IrPt3Si4 (Pm)
functional: ML-r²SCAN
rms Fermi velocity: 6.85 ×10⁵ m/s

lanthanum platinum silicide LaPtSi (P3m1)
functional: ML-r²SCAN
rms Fermi velocity: 4.68 ×10⁵ m/s

Sc6PtBi2 (P-62m)
functional: ML-r²SCAN
rms Fermi velocity: 2.43 ×10⁵ m/s

lanthanum palladium silicide LaPd2Si3 (C2/m)
functional: ML-r²SCAN
rms Fermi velocity: 4.85 ×10⁵ m/s

Fe2 Ga9 La3 Rh4 Ru6 (Cmmm)
functional: ML-r²SCAN
rms Fermi velocity: 3.21 ×10⁵ m/s

Ir8Si2C (C2/m)
functional: ML-r²SCAN
rms Fermi velocity: 3.50 ×10⁵ m/s

yttrium cobalt iridium arsenide Y2Co3IrAs4 (Pmmm)
functional: ML-r²SCAN
rms Fermi velocity: 3.30 ×10⁵ m/s

chromium gold nitride Cr3AuN (Cmmm)
functional: ML-r²SCAN
rms Fermi velocity: 2.57 ×10⁵ m/s